Estimated by a model fitted to DFT

V3Si (111) covered by Pd2Si (0001) by ML-r2SCAN+rVV10 → interface separation energy 4.7 J m⁻²
Zr2InN (0001) covered by As (0001) by ML-r2SCAN+rVV10 → interface separation energy 2.83 J m⁻²
P63/mmc Sm(0001) on Pm-3m ScPt3(111) by ML-r2SCAN+rVV10 → interface separation energy 3.63 J m⁻²
NaF (100) covered by PdGa (100) by ML-r2SCAN+rVV10 (remark: this method failed a lab check: work of separation) → interface separation energy 0.39 J m⁻²
Pbca PdSe2(001) on Fd-3m MgAl2O4(100) by ML-r2SCAN+rVV10 → interface separation energy 0.46 J m⁻²
HfSiS (001) covered by Co2B (101) by ML-r2SCAN+rVV10 → interface separation energy 1.48 J m⁻²
F-43m InP(110) on Pnma LaLuO3(100) by ML-r2SCAN+rVV10 → interface separation energy 1.37 J m⁻²
ZnGa2O4 (100) covered by SrNbO3 (010) by ML-r2SCAN+rVV10 (remark: this method failed a lab check: work of separation) → interface separation energy 3.29 J m⁻²